Properties predicted by machine learning for real and hypothetical materials

ML-HSE06 + spin-orbit coupling gives the interface of MgSSe (Se content 62.5%) with ZnTe (substrate: GaSb(001)) (remark: this method failed a lab check) a CBO (ZnTe − MgS0.375Se0.625) of 0.26 eV.

ML-r2SCAN predicts that Mo6ScNa9O24 (R-3) has an effective mass of a hole (m*h) of 27.0 m₀.